Machine-learning estimates, not calculations

At the ML-predicted HSE06 level, the Sb_Zr substitutional defect in the first coordination shell of substitutional Ba on the Zr site in monoclinic ZrO2 (remark: shallow levels aren't counted) shows a ε(-1/-3) measured down from the conduction band edge of 1.24 eV.
At the ML-predicted HSE06 level, the nearest-neighbour configuration of one Zr atom in place of a host In atom and a single Zr atom replacing In in zinc-blende InP shows a neutral complex dissociation energy of -0.29 eV.
According to surrogate HSE06, the B_Al-P_N complex in wurtzite AlN has a binding energy of the complex formed via B_Al(0) + P_N(0) → B_Al–P_N(0) of 1.08 eV.
According to ML-estimated HSE06, Fe on the Ge site paired with a vacant Ge site in α-quartz GeO2 (P3121) (remark: shallow levels aren't counted) has a transition level above valence band (-1/-2) of 3.89 eV.
At the ML-HSE06 level, Cu at an interstitial site paired with the In-on-Be substitution at nearest-neighbour distance in wurtzite BeO (P63mc) (remark: shallow levels aren't counted) shows a E(+1/0) − E_VBM of 6.02 eV.
According to estimated HSE06, the Fe_Hf substitutional defect and one Co atom in an interstitial position side by side in hafnon, HfSiO4 has a binding energy (positive if they attract) (Fe_Hf(0) + Co_i(+3) → Fe_Hf–Co_i(+3)) of 0.6 eV.
According to ML-predicted HSE06, the As_Sn-Si_Sn complex in litharge-type SnO has a stabilization energy of the pair in As_Sn(-1) + Si_Sn(0) → As_Sn–Si_Sn(-1) of 0.11 eV.
At the ML-predicted HSE06 level, the 1NN complex of an interstitial F atom with an interstitial F atom in diamond (C) (remark: shallow levels aren't counted) shows a distance of the -1/-2 level below the conduction band of 4 eV.